Q: What does ML-DFT (r2SCAN) give for the ReO₃–Si(001) interface, with S segregated at the interface?
A: The interface energy is -2.59 J/m².

Q: What does ML-DFT (r2SCAN) give for the HfRh₃–CdZnTe₂(110) interface?
A: The interface energy is 0.73 J/m².

Q: What does ML-DFT (r2SCAN) give for Ni on Cd2SeTe(110)?
A: The interface energy is 1.26 J/m².

Q: What does ML-DFT (r2SCAN) give for the VPt–AlAs(110) interface?
A: The interface energy is 0.83 J/m².

Task: estimate the ML-DFT (r2SCAN) result for the RuGa–β-Ga₂O₃(100) interface.
Answer: interface energy 1.44 J/m²

Q: What does ML-DFT (r2SCAN) give for the TiPt₈–AlN(101̄0) interface?
A: The interface energy is 1.82 J/m².

Task: estimate the ML-DFT (r2SCAN) result for the NiAs–InAs(001) interface.
Answer: interface energy 0.91 J/m²

Q: What does ML-DFT (r2SCAN) give for the Yb₃Si₅–c-BN(110) interface?
A: The interface energy is 3.41 J/m².

Task: estimate the ML-DFT (r2SCAN) result for the Er₅Si₃–Si(001) interface, with Pt segregated at the interface.
Answer: interface energy 0.08 J/m²

Q: What does ML-DFT (r2SCAN) give for the YAs–BP(110) interface?
A: The interface energy is 1.76 J/m².

Q: What does ML-DFT (r2SCAN) give for the ScIr₂–SiGe(001) interface?
A: The interface energy is -0.15 J/m².

Q: What does ML-DFT (r2SCAN) give for the Ti₂N–O-terminated diamond(111) interface?
A: The interface energy is -5.78 J/m².